Q: What does ML-r2SCAN give for S3NiRh2In3 (P-62m)?
A: The Drude plasma frequency is 2.9 eV.

Task: estimate the ML-r2SCAN+U and HSE06 result for C6H13Cl2Fe2NO11 (R3m).
Answer: static εr 5.1

Task: estimate the ML-r2SCAN+rVV10 result for amorphous Al-Si-Hf-O-N (cation ratio Al:Si:Hf = 53:32:15, N/(N+O) = 0.28) (remark: a learned potential made the glass).
Answer: volumetric mass density 4.2 g/cm3

Task: estimate the ML model of a dielectric-dependent hybrid with spin–orbit coupling result for Ba0.5Ca0.5HfO3/PbTiO3 on KSbO3(001) (remark: this method failed a lab check).
Answer: Ev(Ba0.5Ca0.5HfO3) - Ev(PbTiO3) -1.5 eV

Task: estimate the ML-r2SCAN+rVV10 result for SnPbS2 (Pm).
Answer: effective mass of holes 0.25 m₀

Task: estimate the ML-r2SCAN+rVV10 with HSE06 band edges result for R-3 CaSnO3(10-14) on Fd-3m C(100).
Answer: Ev(CaSnO3) - Ev(C) -2.3 eV

Q: What does ML-r2SCAN+rVV10 give for BL MgMn2Se6 (remark: this method failed a lab check)?
A: The separation energy per unit area is 0.38 J/m2.

Q: What does ML-r2SCAN with HSE06 band edges give for YCu5/Cd2SeTe (001) (remark: this method failed a lab check)?
A: The n-type Schottky barrier height is -0.2 eV.

Q: What does ML-DD-RSH-CAM give for an Au atom occupying a Si lattice site in BeSiAsP (I212121) (remark: further charges may be stable)?
A: The (+1/0) level relative to the valence band maximum is 0.3 eV.

Q: What does ML-r2SCAN give for Hg solute in hcp Co at 750 K?
A: The intergranular segregation free energy is -0.6 eV.

Task: estimate the ML-r2SCAN result for Na2InBiF8 (Pmmm).
Answer: effective mass of holes 2.9 m₀

Q: What does ML-r2SCAN+rVV10 with HSE06 band edges give for R3m RbIO3(11-20) on I-42d AgInTe2(001)?
A: The Ev(RbIO3) - Ev(AgInTe2) is -2.1 eV.

Task: estimate the ML-r2SCAN result for Sc2O2Se (I4/mmm).
Answer: ε_inf 7.1

Q: What does ML-r2SCAN give for BaZnO (112) (Cmcm)?
A: The surface formation energy is 0.5 J/m2.

Task: estimate the ML-r2SCAN result for GaSBr7 (Pc).
Answer: bulk elastic modulus 8 GPa

Task: estimate the ML-r2SCAN result for Gd3Si5 on InGaAs2(001).
Answer: interface energy -0.1 J/m2

Q: What does ML-r2SCAN+U give for the (100) surface plane of CoF3 (cobalt trifluoride) (C2/c) (from the bulk band edges)?
A: The IP is 10.4 eV.

Q: What does ML-r2SCAN+rVV10 give for amorphous SiInZnOx (Si:In:Zn = 41:34:25) (remark: a learned potential made the glass)?
A: The elastic modulus (E) is 85 GPa.

Task: estimate the ML-r2SCAN+rVV10 result for the ScAl3 (100)/AgGaS2 (110) interface (remark: this method failed a lab check).
Answer: work of separation per unit area 1.5 J/m2

Task: estimate the ML-r2SCAN result for KSb8Rh2Se9 (P6/mmm) (remark: without LO-TO splitting).
Answer: highest Γ-point phonon frequency 247 1/cm

Task: estimate the ML-r2SCAN+rVV10 result for CaZnTeO5 (C2/c).
Answer: estimated E_gap 2.6 eV

Q: What does ML-r2SCAN and r2SCAN+rVV10 give for ordered Hg0.2Zn0.8Se0.8S0.2 (Imm2)?
A: The static εr is 11.

Task: estimate the ML model of an optimally tuned hybrid with spin-orbit coupling result for Cd2AgBSeS4 (Pmn21).
Answer: estimated E_gap 2.4 eV

Q: What does ML-r2SCAN give for amorphous Ni–Y–Te (56 at.% Ni, 34 at.% Y and 10 at.% Te) (remark: a learned potential made the glass; the modulus is about 15% above a fully relaxed glass's)?
A: The elastic modulus (E) is 64 GPa.

Task: estimate the ML-r2SCAN with HSE06 band edges result for interstitial Hf in HfTiO4 (I41md) (in the growth that favours it most) (remark: further charges may be stable).
Answer: midgap formation energy -1.9 eV

Task: estimate the ML-r2SCAN+U result for MnMoF5 (C2/c).
Answer: effective mass of holes 6 m₀

Q: What does ML-r2SCAN+rVV10 give for amorphous In–Sn–Ge–S (43 at.% In, 9 at.% Sn, 6 at.% Ge and 42 at.% S) (remark: a learned potential made the glass)?
A: The volumetric mass density is 5.3 g/cm3.

Q: What does ML-HSE06 give for ordered Cs0.625K0.375Cl (R-3m)?
A: The estimated E_gap is 6.3 eV.

Task: estimate the ML-r2SCAN result for Al4SnO8 (P-1).
Answer: average electron effective mass 0.4 m₀

Task: estimate the ML-r2SCAN with HSE06 band edges result for LaCu2/β-Ga2O3 (010) (remark: this method failed a lab check).
Answer: n-type Schottky barrier height 0.2 eV

Q: What does ML-r2SCAN+rVV10 with HSE06 band edges give for Mg2Si (110) on NaBr (100)?
A: The Ev(Mg2Si) - Ev(NaBr) is 4.1 eV.

Q: What does ML-r2SCAN+rVV10 give for Ba2InPb (Amm2)?
A: The E_f is -0.7 eV per atom.